About these data: all values are estimated by a machine-learned model of the named method and are neither calculated nor measured. Some random noise has been added.

If you need the relaxed film-substrate work of separation for WSi2(110) (molybdenum disilicide structure) coated with Pb(001), with 1.1e15 atoms/cm² of N at the boundary (remark: not checked against measurements), ML-estimated r2SCAN gives about 0.45 J/m².
According to ML-estimated r2SCAN+rVV10, the relaxed adhesion energy (work per area to split the interface, minimized over which surface keeps the impurity) for Cd(0001) in contact with lithium niobate-type LiTaO3(11-20) across an interface containing 4.9 H atoms per square nanometre (remark: this method failed a lab check: a work of adhesion's change between two substrates) equals about 0.29 J/m2.
The ML-estimated r2SCAN+rVV10 result for the relaxed work of separation (impurity left on the energetically preferred surface) of Rh(001) on spinel-type MgGa2O4(001) with B at a dose of 1.0e15 cm^-2 trapped beneath the film (remark: this method failed a lab check: a work of adhesion's change between two substrates) is about 2.0 J/m2.
The ML-estimated r2SCAN value of the relaxed work of separation (cost per unit area of detaching the film, with the impurity on the more favourable face) for Os(0001) on Nb2O5(111) (B-type pentoxide structure) with Mn at a dose of 4.0e14 cm^-2 trapped beneath the film (remark: not checked against measurements) is 1.8 J/m².
Density functional theory with ML-estimated r2SCAN puts the relaxed separation work (lower of the values for leaving the impurity on the film or on the substrate) for the In(101)/TiN(110) (rock salt structure) interface after the addition of 12.5 atoms of Cl per square nanometre (remark: not checked against measurements) at 1.1 J/m2.
Turning to Cu(111)/Si-ended X1 oxyorthosilicate-type La2SiO5(010) with an amount of Si equivalent to 3/4 ML between film and substrate (remark: this method failed a lab check: a work of adhesion's change between two substrates), the ML-estimated r2SCAN+rVV10 relaxed work of adhesion amounts to 0.6 J/m².
If you need the relaxed work of adhesion for the Sn(100)/baddeleyite-type HfO2(001) junction incorporating Zr at a dose of 9.5e14 cm^-2 (remark: this method failed a lab check: a work of adhesion's change between two substrates), ML-estimated r2SCAN+rVV10 gives 2.39 J/m².
The predicted separation energy per unit area (after relaxation, impurity kept on the side that minimizes the energy) for Y(0001) on Ta-ended Ta2B(001) (CuAl2 structure) with 9.7 H atoms per square nanometre where the two meet (remark: not checked against measurements), using ML-estimated r2SCAN, is 2.06 J/m2.
The relaxed adhesion energy (work per area to split the interface, minimized over which surface keeps the impurity) for SiO2(101) (α-cristobalite structure) coated with Cu(001), with Al at 1/3 monolayer coverage at the boundary (remark: not checked against measurements), according to ML-estimated r2SCAN, is 0.3 J/m2.
For RuAl(110) on Sr-ended orthorhombic perovskite-type SrZrO3(101) with an amount of O equivalent to 0.17 ML where the two meet (remark: this method failed a lab check: a work of adhesion's change between two substrates), the ML-estimated r2SCAN+rVV10 interfacial work of separation is 1.1 J/m2.
Within ML-estimated r2SCAN+rVV10, the work of separation for a layer of In(101) on a substrate of FeB-type HfSi(111) with 5.2e14 atoms/cm² of H sandwiched between them (remark: this method has passed no lab check, and failed one on pairs that react) comes to about 1.30 J/m².
In the case of Ag(111) on TaN-ended Ta2N(-12-11) (ε-Fe2N structure) with a sheet density of 1.2e15 F atoms per cm² between them (remark: this method has passed no lab check, and failed one on pairs that react), the relaxed adhesion energy (work per area to split the interface, minimized over which surface keeps the impurity) from ML-estimated r2SCAN+rVV10 is 0.56 J/m².
The predicted relaxed separation work (lower of the values for leaving the impurity on the film or on the substrate) for the Cd(0001)/TiO2-ended cubic perovskite-type BaTiO3(001) junction incorporating a sheet density of 6.3e14 N atoms per cm² (remark: this method failed a lab check: a work of adhesion's change between two substrates), using ML-estimated r2SCAN+rVV10, is 0.32 J/m2.
